# Estimates from a network trained on simulations (not first-principles results)

Crystal, Symmetry, Theory, ρλ [×10⁻¹⁶ Ω m²]
SrRuAl11, C2/m, ML-r²SCAN, 14.7
NbCuRhZn, P4mm, ML-r²SCAN, 10.3
FeNi6Si, Fm-3m, ML-r²SCAN, 13.8
LaFe3Si2, P6/mmm, ML-r²SCAN, 31.4
Re2NiPd6, Fmmm, ML-r²SCAN, 10.7
Mn3Cd3Mo2N2, P-6m2, ML-r²SCAN, 20.9
Zr3MnCoB9, Cmcm, ML-r²SCAN, 27.3
BaCaGe2In, I-4m2, ML-r²SCAN, 28.2
Y2ScGa2, P4/mbm, ML-r²SCAN, 27.3
Zr3O, I-4, ML-r²SCAN, 38.4
Ga5Bi2Sb2, Cmce, ML-r²SCAN, 20.7
Hf4Si5Se, Cmcm, ML-r²SCAN, 27.0
Ga6In, R-3, ML-r²SCAN, 9.8
LaNi2Mg, Pmma, ML-r²SCAN, 16.9
YYb2Ge2, I4/mmm, ML-r²SCAN, 43.0
AlTi3N2, P63/mmc, ML-r²SCAN, 18.6
Ni2PtSb6, P-31m, ML-r2SCAN+rVV10, 27.2
Sn3NiAl2, Cmmm, ML-r²SCAN, 12.3
Ba2ZnP, Amm2, ML-r2SCAN+rVV10, 43.7
Sr3YAg4, P4/mmm, ML-r²SCAN, 13.3
HfTi2Pt9, R-3m, ML-r²SCAN, 55.8
Zr5Mn7, P-1, ML-r²SCAN, 31.1
La2Sc6Ti4Os3Ru2, I-4m2, ML-r²SCAN, 23.7
MnFeRh2, Fm-3m, ML-r²SCAN, 18.0
Nb6Ti5Ni, Immm, ML-r²SCAN, 10.6
V2S5, P-3m1, ML-r2SCAN+rVV10, 76
Nb3Ga6Ag3Rh2, Cmcm, ML-r²SCAN, 26.3
YHfPtZn, F-43m, ML-r²SCAN, 13.2
SiO, P-6m2, ML-r²SCAN, 132
La3Bi2Te, Immm, ML-r2SCAN+rVV10, 29.7
YPdPtBa, P-6m2, ML-r²SCAN, 20.9
CsMgSn6, P4/mmm, ML-r²SCAN, 21.3